We used a machine-learned model to estimate what the named method would give for every value below; these are not calculations or measurements. Some random noise has been added.

For interstitial Co paired with Cr at an interstitial site at nearest-neighbour distance in Si (Fd-3m), the pair binding energy (neutral charge states, negative if unbound) expected from estimated HSE06 is 1.0 eV.
With estimated HSE06, the trapping energy (energy released when the neutral cluster binds one more neutral interstitial) for one vanadium atom in an interstitial position added to a monovacancy with four Te substituted in its first shell in Ge is about 0.99 eV.
As for Be at a site normally held by Ge next to the Y-on-Si substitution in SiGe, the defect binding energy (pair and separate parts all uncharged, positive means bound) with estimated HSE06 comes out at 1.20 eV.
Estimated HSE06 total binding energy (neutral cluster relative to all its separate neutral parts, positive if bound) for a complex of one vacancy and one C and three Te on adjoining lattice sites in Si (Fd-3m): 9.35 eV.
At the estimated HSE06 level, the defect-pair binding energy for the Ni_Ge substitutional defect directly beside a single Li atom replacing Ge in germanium (remark: all defects neutral) is 0.9 eV.
Estimated HSE06 puts the trapping energy (energy released when the neutral cluster binds one more neutral interstitial) for a vacancy with four Sn on neighbouring lattice sites in germanium after capturing an extra Cu atom between lattice sites at 1.6 eV.
We consider the Be2GaV cluster in germanium, for which the estimated HSE06 total binding energy (neutral cluster relative to all its separate neutral parts, positive if bound) is 2.1 eV.
For a complex of the W interstitial and substitutional Bi at nearest-neighbour separation in germanium, the estimated HSE06 complex binding energy (sum of the two neutral formation energies minus that of the neutral pair) is 0.4 eV.
